two-layer MnBr₂ by ML-r2SCAN+rVV10 (remark: this method failed a lab check) => interfacial work of separation 0.195 J m⁻²
In5 P3 S3 (Pmm2), (010) slab, from the bulk band edges by ML-r2SCAN+rVV10 => ionization potential (IP) 5.78 eV
indium arsenide/Al₀.₆₂₅Ga₀.₃₇₅As₀.₃₁₂₅Sb₀.₆₈₇₅ heterojunction on a (110) GaSb substrate by ML-HSE06+SOC (remark: this method failed a lab check) => valence band offset Ev(InAs) − Ev(Al₀.₆₂₅Ga₀.₃₇₅As₀.₃₁₂₅Sb₀.₆₈₇₅) -0.27 eV
As1 Cd2 N3 Si2 (C2), for T = 300 K by ML-r²SCAN => kL (no isotope scattering) 14.6 W m-1 K-1
O15 Sr5 Ta4 (P3̄m1) by ML-r²SCAN (remark: without LO-TO splitting) => highest optical phonon frequency at Γ 889 cm⁻¹
iridium ditelluride contact to single-layer bismuth selenide by ML-r2SCAN+rVV10 with HSE06 band edges (remark: this method failed a lab check) => φBn -0.40 eV
crystalline Mo₃VN₄/a-Al₂O₃ stack by ML-r²SCAN (remark: a learned potential made the glass; this method failed a lab check) => effective metal work function 3.75 eV
O15 Ra16 S1 (Im3̄m) by ML-GGA-PBEsol => modulus of rigidity 31.0 GPa
Co1 Mn4 Ti5 (P4̄2m) by ML-HSE => predicted Eg 0.00 eV
normal spinel MgIn₂S₄, sulfur antisite on the indium site by ML-HSE (remark: further charges may be stable) => (+1/0) charge transition level above the VBM 1.35 eV
Au2 La1 Sn2 Y2 (R3̄m) by ML-r²SCAN => plasma frequency ωp 2.38 eV
glassy Te-As-Sn (42 at.% As and 8 at.% Sn, balance Te) by ML-r2SCAN+rVV10 (remark: a learned potential made the glass) => per-atom formation energy 0.08 eV per atom